Estimates, from a fitted model

For the model, AmF3 gets an ML-estimated heat of formation of -4.11 eV/atom.